{"formula": "CsDyS4", "sg": "P4/nbm", "case": "Cl-on-S substitution, growth conditions giving the lowest defect formation energy", "xc": "ML-r2SCAN+rVV10 with HSE06 band edges", "remark": "further charges may be stable", "formation energy with Fermi level in mid gap [eV]": 1.56}
{"formula": "Cu2TeSeS2", "sg": "Cmc2_1", "case": "vacancy on the Se sublattice, growth conditions giving the lowest defect formation energy", "xc": "ML-r2SCAN+rVV10 with HSE06 band edges", "remark": "further charges may be stable", "formation energy with Fermi level in mid gap [eV]": 1.01}
{"formula": "PtSe2", "sg": "Pbca", "case": "vacancy on the Se sublattice, growth conditions giving the lowest defect formation energy", "xc": "ML-r2SCAN+rVV10 with HSE06 band edges", "remark": "further charges may be stable", "formation energy with Fermi level in mid gap [eV]": 1.91}
{"formula": "InAc3O6", "sg": "P2_1/c", "case": "interstitial Ac, growth conditions giving the lowest defect formation energy", "xc": "ML-r2SCAN with HSE06 band edges", "remark": "further charges may be stable", "formation energy with Fermi level in mid gap [eV]": 3.74}
{"formula": "Cd4OS3", "sg": "Pmn2_1", "case": "Po-on-S substitution", "xc": "an ML model of the study of a defect (r2SCAN, against HSE06's band edges)", "remark": "further charges may be stable", "defect's formation energy in mid-gap, under the growth that favours it [eV]": 1.09}
{"formula": "Li4TlBiO6", "sg": "P2/c", "case": "interstitial Bi, growth conditions giving the lowest defect formation energy", "xc": "ML-r2SCAN with HSE06 band edges", "remark": "further charges may be stable", "formation energy with Fermi level in mid gap [eV]": 2.21}
{"formula": "RbSn2(PO4)3", "sg": "R-3", "case": "Tm on Sn's site, in the growth that favours it most", "xc": "ML-r2SCAN with HSE06 band edges", "remark": "further charges may be stable", "formation energy with Fermi level in mid gap [eV]": 1.12}
{"formula": "LuNbO4", "sg": "P2/c", "case": "W on Nb's site, in the growth that favours it most", "xc": "ML-r2SCAN with HSE06 band edges", "remark": "further charges may be stable", "formation energy with Fermi level in mid gap [eV]": -1.26}
{"formula": "CaZn2Sb2", "sg": "P-3m1", "case": "Au-on-Zn substitution, growth conditions giving the lowest defect formation energy", "xc": "ML-r2SCAN+rVV10 with HSE06 band edges", "remark": "further charges may be stable", "formation energy with Fermi level in mid gap [eV]": 0.23}
{"formula": "Ge3TeSe2", "sg": "P3m1", "case": "B-on-Ge substitution, growth conditions giving the lowest defect formation energy", "xc": "ML-r2SCAN+rVV10 with HSE06 band edges", "remark": "further charges may be stable", "formation energy with Fermi level in mid gap [eV]": 1.47}
{"formula": "CaB2C2", "sg": "I4/mcm", "case": "Be-on-B substitution, growth conditions giving the lowest defect formation energy", "xc": "ML-r2SCAN with HSE06 band edges", "remark": "further charges may be stable", "formation energy with Fermi level in mid gap [eV]": 1.88}
{"formula": "YAgTe2", "sg": "P2_12_12_1", "case": "interstitial Te, growth conditions giving the lowest defect formation energy", "xc": "ML-r2SCAN with HSE06 band edges", "remark": "further charges may be stable", "formation energy with Fermi level in mid gap [eV]": 1.35}
{"formula": "BaRa3Np2In2O12", "sg": "P2_1/c", "case": "In-on-Np antisite defect, growth conditions giving the lowest defect formation energy", "xc": "ML-r2SCAN with HSE06 band edges", "remark": "further charges may be stable", "formation energy with Fermi level in mid gap [eV]": 0.88}
{"formula": "Ta2Pd3Se8", "sg": "Pbam", "case": "C on Se's site, in the growth that favours it most", "xc": "ML-r2SCAN with HSE06 band edges", "remark": "further charges may be stable", "formation energy with Fermi level in mid gap [eV]": 3.51}
{"formula": "CaGeO3", "sg": "Pnma", "case": "Cu interstitial defect", "xc": "an ML model of the study of a defect (r2SCAN, against HSE06's band edges)", "remark": "further charges may be stable", "defect's formation energy in mid-gap, under the growth that favours it [eV]": 3.61}
{"formula": "CoGeTe", "sg": "Pbca", "case": "Bi-on-Te substitution, growth conditions giving the lowest defect formation energy", "xc": "ML-r2SCAN with HSE06 band edges", "remark": "further charges may be stable", "formation energy with Fermi level in mid gap [eV]": 0.73}